# Machine-learning estimates for known or invented materials (not calculations)

According to ML-DFT (PBEsol), NbNa3N2O9 in No. 2 has a bulk modulus of 29.3 GPa.
At the ML-r2SCAN meta-GGA level, ZrSiAs2 in No. 6 shows an estimated band gap of 0.00 eV.
According to ML-r²SCAN+U, Ni5Mo7O26 in P2 has a shear modulus of 53 GPa.
At the ML-r²SCAN+rVV10 with HSE06 band edges level, KLaO2(10-14) [R-3m] covered by NiSi2(111) [Fm-3m] (remark: this method failed a lab check) shows an electron barrier of 1.79 eV.